Values estimated by a neural network (not simulated directly).

We ran ML-DD-r²SCANH with spin-orbit coupling on C<sub>15</sub>H<sub>15</sub>NO<sub>4</sub>S in P-1, triclinic and found that its predicted E<sub>gap</sub> is 5.4 eV.